Estimates for ideal, clean interfaces

When MgCu2(110) (Fd-3m) grown on Sr4As2O(001) (I4/mmm) is calculated with ML-estimated r2SCAN+rVV10 (remark: this method failed a lab check: work of separation), the work of separation is 1.46 J/m².